Machine-learned estimates follow: all values approximate what the named method would give, and none is a calculation or measurement. Some random noise has been added.

The ML-predicted r2SCAN data give the dopant segregation energy (best interface site relative to the semiconductor interior, negative if the interface is preferred) for one B atom in place of a host Si atom located at the SiGe(001)/Zr$_{5}$Ge$_{3}$ boundary (remark: an idealized interface) as -1.0 eV.
Our ML-predicted HSE06 estimate of the binding energy of the complex (isolated defects minus complex) for neutral pair from neutral constituents for Ag on Ge's site next to Cd on Ge's site in diamond-cubic Ge (Fd-3m) is about 0.74 eV.
Method: ML-predicted HSE06; property: pairing energy (energy cost of separating the pair) for neutral pair from neutral constituents; structure: Ca on Si's site next to Cd on Si's site in diamond cubic Si (Fd-3m); value: 1.8 eV.
In ML-predicted r²SCAN+rVV10, the impurity-modified work of separation associated with CoAl(110) on rhombohedral MoB2-structured MoB$_{2}$(01-12) with O at 0.50 monolayer coverage where the two meet (remark: this method has passed no lab check, and failed one on pairs that react) is 1.7 J/m2.
According to ML-predicted HSE06, the binding energy of the complex (neutral defects, isolated defects minus complex) for the Zn_Si–La_Ge complex in zinc-blende SiGe (an ordered alloy) equals about 1.5 eV.
Modelling the W_Ge–Sb_Si center in zincblende Si0.5Ge0.5 (F-43m, ordered mixed crystal) with ML-predicted HSE06, one finds that the pair binding energy for neutral pair from neutral constituents (positive if bound) is about 1.4 eV.
For one Mo atom in an interstitial position in the interfacial region of Ru$_{2}$Si/SiGe(110) (remark: an idealized interface), the interfacial segregation energy (energy at the preferred interface site, taking the semiconductor interior as zero) expected from ML-predicted r2SCAN is -1.7 eV.
[ML-predicted HSE06] The binding energy (isolated defects minus complex) for neutral pair from neutral constituents for a vacancy of Ge next to Te on Ge's site in diamond-cubic Ge (Fd-3m) is 2.6 eV.
Density functional theory with ML-predicted HSE06 puts the binding energy E_b (energy released on pairing) for neutral pair from neutral constituents for the (In_Si + Fe_i) complex in zinc-blende SiGe (atomically ordered alloy) at 1.1 eV.
Within the ML-predicted r2SCAN approximation, the interface segregation energy (referenced to the dopant inside the semiconductor, negative if the best interface site attracts it) for the Fe interstitial placed at the PtSi-on-SiGe(110) interface (remark: an idealized interface) takes the value -1.2 eV.
